Surrogate-model predictions

P4/mmm MnIr(110)/Pnma BiF3(101) was studied in ML-predicted r²SCAN+rVV10 (remark: this method failed a lab check: work of separation), where its work of separation equals 1.43 J/m².
I-42d AgAlSe2(110)/Cmc21 Bi2GeO5(110) was studied in ML-predicted r²SCAN+rVV10, where its work of separation equals 1.05 J/m².
Within ML-predicted r²SCAN+rVV10, P42/nmc HfO2(100)/Pna21 MgGeN2(010) is found to have a work of separation of 1.95 J/m².
I4/mmm ZrH2(101)/Pnnm PtGe2(110) was studied in ML-predicted r²SCAN+rVV10, where its work of separation equals 1.77 J/m².
Within ML-predicted r²SCAN+rVV10, Cmcm Hf3AlN(001) on C2/m Y2Si2O7(110) (remark: this method failed a lab check: work of separation) is found to have a work of separation of 1.73 J/m².
Within ML-predicted r²SCAN+rVV10, CuZn(110) on PbWO4(101) (scheelite structure) (remark: this method failed a lab check: a work of adhesion's change between two substrates) is found to have a work of separation of 0.54 J/m².
Within ML-predicted r²SCAN+rVV10, Fm-3m Al(110) on R-3m KYS2(10-14) (remark: this method failed a lab check: work of separation) is found to have a work of separation of 0.7 J/m².
R-3c Al2O3(01-12)/R-3m KPrTe2(10-14) was studied in ML-predicted r²SCAN+rVV10, where its work of separation equals 0.88 J/m².
P-6m2 MoP(0001)/I4/mcm W2B(101) was studied in ML-predicted r²SCAN+rVV10, where its work of separation equals 5.89 J/m².
Within ML-predicted r²SCAN+rVV10, P-4m2 AlInAs2(100) [zincblende (110)] on P4mm BaTiO3(210) is found to have a work of separation of 0.93 J/m².
I-4 Ni3P(100) on P4/mbm Nb3B2(110) was studied in ML-predicted r²SCAN+rVV10, where its work of separation equals 4.67 J/m².
Within ML-predicted r²SCAN+rVV10, I-43d Y2C3(100)/Pm-3m NbO(100) is found to have a work of separation of 2.56 J/m².
Within ML-predicted r²SCAN+rVV10, P63/mcm Hf5Al3N(10-10)/Fm-3m MnS(100) (remark: this method failed a lab check: work of separation) is found to have a work of separation of 1.48 J/m².
Within ML-predicted r²SCAN+rVV10, R3m BaTiO3(11-20) on Cmcm Al2TiO5(010) is found to have a work of separation of 1.3 J/m².
Fddd InOF(011) on P3121 BiPO4(10-10) was studied in ML-predicted r²SCAN+rVV10, where its work of separation equals 1.1 J/m².
P-6m2 WN(0001)/R-3m Ti5Al2C3(0001) was studied in ML-predicted r²SCAN+rVV10, where its work of separation equals 6.11 J/m².
R3m MoS2(0001) on C2/c Ta2O5(100) was studied in ML-predicted r²SCAN+rVV10, where its work of separation equals 0.4 J/m².
Within ML-predicted r²SCAN+rVV10, Fm-3m Ca(110)/Pm-3m AuZn(110) is found to have a work of separation of 2.59 J/m².
Within ML-predicted r²SCAN+rVV10, Cmcm BaPdS2(110)/P63/mmc CuScO2(10-10) is found to have a work of separation of 0.45 J/m².
Within ML-predicted r²SCAN+rVV10, P-3m1 Ta2C(0001)/Fd-3m LaRh2(111) is found to have a work of separation of 3.5 J/m².
Within ML-predicted r²SCAN+rVV10, Fm-3m ScSb(100)/Pm-3m ThRh3(111) is found to have a work of separation of 2.38 J/m².
Pm-3m Pd3Sn(111)/Fm-3m Al(111) was studied in ML-predicted r²SCAN+rVV10, where its work of separation equals 3.32 J/m².
P-3m1 NiTe2(0001) on Fd-3m Ag2MoO4(111) was studied in ML-predicted r²SCAN+rVV10 (remark: this method failed a lab check: work of separation), where its work of separation equals 0.58 J/m².
the interface between Sb(0001) and HfN(110) was studied in ML-predicted r²SCAN+rVV10 (remark: this method has passed no lab check, and failed one on pairs that react), where its work of separation equals 1.55 J/m².